ML estimates for possibly hypothetical materials (not first-principles results)

We ran ML-DFT (r2SCAN) on a neutral S vacancy in VNbS (Pnma) (μ_S at the S-rich limit) and found that its formation energy of the unrelaxed defect is 3.96 eV.

We ran ML-r²SCAN+rVV10 on R-3c rhodium trifluoride (01-12)/C2/c PO2(100) and found that its interface dipole is 1.57 eV.

When Sc4GeSb2P (P-3m1) is calculated with ML-DFT (r2SCAN), the reflectance at the dip is 39.5 %.

We ran ML-DFT (r2SCAN) on Ba4ScLa3O12 (Im-3m) and found that its estimated band gap with SOC is 0.00 eV.

We ran ML-r²SCAN+rVV10 shifted to the HSE06 gap on ZnC2O4·2H2O (C2/c) and found that its refractive index at 589 nm is 1.64.

When Zn3Ag3Sn (P6_3/m) is calculated with ML-DFT (r2SCAN), the intensity reflection coefficient at 550 nm is 74.3 %.

We ran ML-DFT (r2SCAN) on ScWAs3 (I4/mmm) (remark: probably metallic, and in good metals electrons carry most of the heat) and found that its κ_min is 0.818 W m-1 K-1.

When Hf3Au3Sb4 (I-43d) is calculated with ML-r²SCAN+rVV10 and r²SCAN, the largest longitudinal component of the piezoelectric stress tensor in any direction is 1.10 C/m2.

We ran ML-DFT (r2SCAN) on ScW2Al4 (I4/mmm) and found that its Debye temperature is 478 K.

When Zr12InSn3 (P-6) is calculated with ML-DFT (r2SCAN), the average acoustic velocity is 2.79 km/s.

We ran ML-DFT (r2SCAN) on TaAl2Cu3 (Pc) and found that its estimated band gap with SOC is 0.00 eV.

When AgC10B2H8Cl4 (P-1) is calculated with ML-r²SCAN+rVV10 shifted to the HSE06 gap, the birefringence in the long-wavelength limit is 0.241.

We ran ML-DFT (r2SCAN) on MoTe2O7 (P3) and found that its total magnon bandwidth W_mag is 17.4 meV.

When CsWOBr4 (C2/m) is calculated with ML-r²SCAN+U+rVV10, the estimated band gap with SOC is 1.04 eV.

We ran ML-DFT (r2SCAN) on Dy2GeO4Te (Pbcm) and found that its Debye temperature θ_D from the average phonon frequency is 577 K.

We ran ML-DFT (r2SCAN) on La4Y12ScZn2Pt10 (Cmmm) and found that its imaginary dielectric function ε_2(633 nm) is 14.1.

We ran ML-r²SCAN+SOC on Cd2AlAsO6 (C2/c) and found that its conduction-band spin-splitting coefficient α is 0.0000 eV Å.

We ran ML-DFT (r2SCAN) on Gd2OSF2 (P6_3/m) and found that its hole eff. mass (c direction) is 1.45 m_0.

When Pm-3m barium zirconate (100)/Fm-3m strontium selenide (100) is calculated with ML-r²SCAN+rVV10, the shortest nearest-neighbor distance across the interface is 2.63 angstrom.

When Zr2Rh3In (P-3m1) is calculated with ML-DFT (r2SCAN), the ε_2^inter(1.5 eV) is 14.0.

When Y3VFe8 (R3m) is calculated with ML-DFT (r2SCAN), the average interband dielectric loss factor ε″ over the 800–2500 nm band is 42.1.

When Sr8NiIn2 (C2/m) is calculated with ML-DFT (r2SCAN), the intensity reflection coefficient at 633 nm is 54.6 %.

We ran ML-DFT (r2SCAN) on Sc5RuAu4 (P4/mmm) and found that its volume is 18.6 A^3/atom.

When Ag2MnS3 (Cc) is calculated with ML-DFT (r2SCAN), the intensity reflection coefficient at 633 nm is 20.1 %.